Values estimated by a neural network for real and hypothetical materials (not simulated directly)

ML-r²SCAN gives the (0 0 1) facet of Co1 Fe1 Si1 Ti2 in Cm, monoclinic a surface energy of 2.4 J m-2. ML-r2SCAN+rVV10 predicts that the (2-11) surface of K2Mg3Te4 in P1 has a surface energy of 0.4 J m-2. ML-r²SCAN predicts that the (1 0 1) facet of N2 Sr1 Zr1 in I4/mcm, tetragonal has a surface energy of 1.2 J m-2. ML-LDA gives the (2 1 1) facet of Ba1 Cd2 N4 W1 in I-42m, tetragonal a surface energy of 1.1 J m-2.